Output of a DFT surrogate for materials that may not exist:

Calculations on a V_As center in CdInAsS in R3m with ML-DD-RSH-CAM (remark: further charges may be stable) yield a (1-/0) thermodynamic transition level above the valence band edge of 1.05 eV.
With ML-HSE06, we obtain for F on S's site in GaS in P-6m2 (remark: further charges may be stable) a (1-/0) thermodynamic transition level above the valence band edge of 1.37 eV.
Calculations on a Sb_Te center in HgZnTe2 in I-42d with ML-r2SCAN+rVV10 with HSE06 band edges (remark: further charges may be stable) yield a (1-/0) thermodynamic transition level above the valence band edge of 0.12 eV.
With ML-DD-RSH-CAM, we obtain for a Hf_Dy center in Dy2O3 in C2/m (remark: further charges may be stable; 4f levels left out) a (1-/0) thermodynamic transition level above the valence band edge of 6.37 eV.
With ML-HSE06, we obtain for Hg vacancy in MgHgSe2 in R3m (remark: further charges may be stable) a (1-/0) thermodynamic transition level above the valence band edge of 0.56 eV.
Calculations on a Ni_Pb center in PbO in Pbcm with ML-r2SCAN+rVV10 with HSE06 band edges (remark: further charges may be stable) yield a (1-/0) thermodynamic transition level above the valence band edge of 2.56 eV.
Calculations on V on Tb's site in CsTbZnSe3 in Cmcm with ML-HSE06 (remark: further charges may be stable; 4f levels left out) yield a (1-/0) thermodynamic transition level above the valence band edge of 1.47 eV.
Calculations on a Mg_Sc center in ScAl7N8 in Cm with ML-DD-RSH-CAM (remark: further charges may be stable) yield a (1-/0) thermodynamic transition level above the valence band edge of 1.44 eV.
With ML-HSE06, we obtain for a K_Ba center in Ba(BCl4)2 in C2/m (remark: further charges may be stable) a (1-/0) thermodynamic transition level above the valence band edge of 0.83 eV.
Calculations on a V_Mg center in SrMgP2O7 in P-1 with ML-HSE06 (remark: further charges may be stable) yield a (1-/0) thermodynamic transition level above the valence band edge of 1.07 eV.
With ML-HSE06, we obtain for a V_P center in InGa3P4 in P-43m (remark: further charges may be stable) a (1-/0) thermodynamic transition level above the valence band edge of 1.26 eV.
With ML-HSE06, we obtain for a B_C center in Al5C3N in P6_3/mmc (remark: further charges may be stable) a (1-/0) thermodynamic transition level above the valence band edge of 0.25 eV.
With ML-r2SCAN with HSE06 band edges, we obtain for a H_i center in Ag2HfS2O in C2/m (remark: further charges may be stable) a (1-/0) thermodynamic transition level above the valence band edge of 1.70 eV.
With ML-HSE06, we obtain for a Pb_Bi center in CaBi2O4 in C2/c (remark: further charges may be stable) a (1-/0) thermodynamic transition level above the valence band edge of 0.98 eV.
Calculations on a Si_Al center in CdAl2Te4 in I-4 with ML-r2SCAN+rVV10 with HSE06 band edges (remark: further charges may be stable) yield a (1-/0) thermodynamic transition level above the valence band edge of 1.90 eV.
Calculations on a Cl_O center in Cs6NaRh3W2O14 in R-3m with ML-HSE06 (remark: further charges may be stable) yield a (1-/0) thermodynamic transition level above the valence band edge of 2.55 eV.
With ML-DD-RSH-CAM, we obtain for a N_Se center in Sc2Se3 in C2/m (remark: further charges may be stable) a (1-/0) thermodynamic transition level above the valence band edge of 0.06 eV.
With ML-HSE06, we obtain for a Se_Rh center in AgRhSe2 in P6_3/mmc (remark: further charges may be stable) a (1-/0) thermodynamic transition level above the valence band edge of 0.91 eV.
With ML-r2SCAN+rVV10 with HSE06 band edges, we obtain for N on S's site in SnSeS in P3m1 (remark: further charges may be stable) a (1-/0) thermodynamic transition level above the valence band edge of 0.92 eV.
With ML-r2SCAN with HSE06 band edges, we obtain for an O_i center in BaZnO2 in Cmcm (remark: further charges may be stable) a (1-/0) thermodynamic transition level above the valence band edge of 1.96 eV.
Calculations on a V_Ba center in Ba3Sr9Sc4In4Sb16 in P-1 with ML-HSE06 (remark: further charges may be stable) yield a (1-/0) thermodynamic transition level above the valence band edge of 0.03 eV.
Calculations on a H_i center in MoN2 in P6_3/mmc with ML-HSE06 (remark: further charges may be stable) yield a (1-/0) thermodynamic transition level above the valence band edge of 1.55 eV.
Calculations on a Ca_Y center in Y2S3 in R-3m with ML-r2SCAN+rVV10 with HSE06 band edges (remark: further charges may be stable) yield a (1-/0) thermodynamic transition level above the valence band edge of 0.38 eV.
With ML-HSE06, we obtain for a V_Te center in Fr2RbTaTe4 in I-42m (remark: further charges may be stable) a (1-/0) thermodynamic transition level above the valence band edge of 2.31 eV.